| Compound | Space group | Case | Method | Remark | Ionization potential [eV] |
|---|---|---|---|---|---|
| Bi3GaS6 | Cmc21 | (110) surface, from the bulk band edges | ML-HSE06 | - | 6.34 |
| triclinic Rb3Gd6Mg3B3O17 | P1 | (101) facet, from the bulk band edges | ML-r²SCAN | - | 2.69 |
| monoclinic BeSiAsP | Cc | (010) facet, from the bulk band edges | ML-r²SCAN | - | 5.51 |
| rhombohedral Ti3SiO8 | R-3m | (01-12) facet, from the bulk band edges | ML-HSE06 | - | 8.38 |
| orthorhombic FrGd2F7 | Cmmm | (111) facet, from the bulk band edges | ML-HSE06 | - | 9.40 |
| tetragonal Mg2Be2PNO | P-4m2 | (112) facet, from the bulk band edges | ML-HSE06 | - | 4.61 |
| monoclinic ZnSnAsP | Cc | (010) facet, from the bulk band edges | ML-HSE06 | - | 5.34 |
| Al2Te3 | Imm2 | (130) surface, from the bulk band edges | ML-r2SCAN+rVV10 | - | 5.62 |
| triclinic C7H5KO5S | P-1 | (10-1) facet, from the bulk band edges | ML-HSE06 | - | 6.28 |
| monoclinic NiSbO(PO4) | P21/c | (10-4) facet, from the bulk band edges | ML-HSE06 | - | 7.58 |
| monoclinic Ba2GaMoO6 | P21/c | (100) facet, from the bulk band edges | ML-r2SCAN+U | - | 4.12 |
| trigonal Sr2Si3O8 | P-31m | (0001) facet, from the bulk band edges | ML-r²SCAN | - | 3.07 |
| rossite CaV2O6·4H2O | - | (1-13) facet, from the bulk band edges | ML-r²SCAN | - | 7.54 |
| rhombohedral K2Nd2IrO7 | R-3c | (01-12) facet, from the bulk band edges | ML-HSE06 | 4f levels left out | 4.44 |
| Pb5Bi2S8 | Cmcm | (023) surface, from the bulk band edges | ML-r2SCAN+rVV10 | - | 4.91 |
| triclinic K3Y3AgMg4GaSe3S9 | P1 | (211) facet, from the bulk band edges | ML-HSE06 | - | 5.78 |